Estimates, from a fitted model

# ML-estimated Poisson's ratio; ML-estimated atomic volume Ω [Å³]; ML-estimated highest phonon frequency [THz]; ML-estimated melting point T_m [kelvin]; ML-estimated formation enthalpy [eV per atom]
Ba3N2: 0.34 27.6 13.2 1200 -0.67
Ba3MoN4: 0.32 20.6 27.1 1600 -1.0
Ca3(SiNi3)2: 0.28 15.97 10.5 1400 -0.49
Re3Ge: 0.34 14.46 7.03 2100 0.06